Estimated by a model fitted to DFT

bcc Ta (110) covered by tetragonal Mo₅Ge₃ (101); ML-r²SCAN+rVV10; W_sep: 4.6 J/m^2
Fm-3m ScSb(100) on Fm-3m AcH2(111); ML-r²SCAN+rVV10; W_sep: 1.2 J/m^2
interface between Na (110) and WO₂ (111); ML-r²SCAN+rVV10 (remark: this method has passed no lab check, and failed one on pairs that react); W_sep: 1.1 J/m^2
cubic SrPd₂ (111) covered by fcc Pt (110); ML-r²SCAN+rVV10; W_sep: 3 J/m^2
P63/mmc C(0001) on Pna21 MgSiN2(100); ML-r²SCAN+rVV10 (remark: this method failed a lab check: work of separation); W_sep: 0.4 J/m^2
fcc Pt (111) covered by hexagonal Tm (101̄1); ML-r²SCAN+rVV10; W_sep: 5.3 J/m^2
trigonal BaMg₂Sb₂ (0001) covered by half-Heusler LiAlSi (110); ML-r²SCAN+rVV10; W_sep: 0.9 J/m^2
rhombohedral RbLuS₂ (101̄4) covered by trigonal CaI₂ (0001); ML-r²SCAN+rVV10; W_sep: 0.2 J/m^2